Predictions of a model fitted to DFT for known or invented materials (not first-principles results)

[ML-r2SCAN+U] FeCrO4 (ferrous chromate) in No. 109, at a temperature of 300 K: isotopically pure lattice thermal conductivity = 9.2 W/(m K)
[ML-r²SCAN] C14H17N3 in No. 2, at a temperature of 300 K: isotopically pure lattice thermal conductivity = 1.58 W/(m K)
[ML-r²SCAN] MnSm2S4 in No. 160, at a temperature of 300 K: isotopically pure lattice thermal conductivity = 1.97 W/(m K)
[ML-r²SCAN] GaCdSbTe in No. 160, temperature: 300: mean lattice thermal conductivity with one isotope of each element at 300 K by the Boltzmann equation in r2SCAN = 7.4 W/(m K)
[ML-r²SCAN] K2BO2(OH) in Pnma, at 300 K: isotopically pure lattice thermal conductivity = 1.05 W/(m K)
[ML-r2SCAN+U] Ba3LaSb3P2O12 in Cc, at 300 K: isotopically pure lattice thermal conductivity = 0.89 W/(m K)
[ML-r²SCAN] Hf7PdO16 in No. 15, at a temperature of 300 K: isotopically pure lattice thermal conductivity = 5.3 W/(m K)
[ML-r2SCAN+rVV10] BiI2Cl in No. 12, at a temperature of 300 K: isotopically pure lattice thermal conductivity = 0.60 W/(m K)
[ML-r²SCAN] Rh5Lu2Gd3O15 in No. 2: mean lattice thermal conductivity with one isotope of each element at 300 K by the Boltzmann equation in r2SCAN = 5.2 W/(m K)
[ML-r2SCAN+U+rVV10] Ti3SeF7 in No. 143, at a temperature of 300 K: isotopically pure lattice thermal conductivity = 4.2 W/(m K)
[ML-r²SCAN] Sb4AsP3O20 in C2: mean lattice thermal conductivity with one isotope of each element at 300 K by the Boltzmann equation in r2SCAN = 3.7 W/(m K)
[ML-r²SCAN] FeLa2SiO6 in No. 148, at a temperature of 300 K: isotopically pure lattice thermal conductivity = 3.4 W/(m K)